Surrogate-model predictions

monoclinic HfO2, Be_Hf-Si_O complex | ML-estimated HSE06 (remark: shallow levels aren't counted) | transition level above valence band (+2/0): 3.36 eV